## IrRuTe4 in P2/m, (1 1 -1) facet
ML-r2SCAN meta-GGA results
electron work function: 4.94 eV

## ScMoB2O6 in C2/c
ML-r2SCAN meta-GGA results
hole mass: 8.3 mₑ

## NaNTc2O8 in P-1
ML-HSE06 hybrid DFT results
estimated E_gap: 2.39 eV

## Os(0001) on Nb2O5(100) (B-type pentoxide structure)
ML-r²SCAN+rVV10 with HSE06 band edges results
n-type Schottky barrier: 0.87 eV

## CrLa2NaO6 in R-3
ML-r²SCAN+U results
hole mass: 5.5 mₑ

## Li7Ge in Fm-3m, Li migration by the vacancy mechanism, path: the easiest
ML-r²SCAN on a learned potential's paths results
migration energy ΔEm: 0.08 eV

## melt-quenched amorphous Mg0.35Al0.34Ge0.25Ti0.06O1.48
ML-r²SCAN+rVV10 results
remark: a learned potential made the glass
gravimetric density: 3.59 g cm⁻³

## AlGe5Te3S2 in P-1, (0 0 1) facet, from the bulk band edges
ML-HSE06 hybrid DFT results
ionization potential (IP): 4.85 eV

## LaPt3Au9 in C2/m, (110) surface
ML-r2SCAN meta-GGA results
electron work function: 4.95 eV

## K3Sb7Se5S10 in Pc
ML-r²SCAN+rVV10 results
shear modulus μ: 10.7 GPa

## InxAl1−xAs (x = 0.1875)/InxGa1−xP (x = 0.3125) heterostructure, strained to GaAs (001)
ML-HSE06 + SOC results
remark: this method failed a lab check
ΔEc (second layer relative to the first layer): 0.08 eV

## Ga2SrBa2As4 in C2/m
ML-r²SCAN+rVV10 results
average electron effective mass: 0.28 mₑ

## Ta4Zr3Ba8O24 in I4/mmm, absolute temperature 300 K
ML-r2SCAN meta-GGA results
kL (no isotope scattering): 3.8 W/(m K)

## CdSrSe2 in P-3m1
ML-r2SCAN meta-GGA results
electronic contribution to the dielectric constant from r2SCAN: 6.40

## HoPtSn in P-62m, (30-32) surface
ML-r2SCAN meta-GGA results
electron work function: 3.84 eV

## Fe2In4Sr3S12 in P31
ML-r²SCANh results
low-frequency dielectric constant: 13.3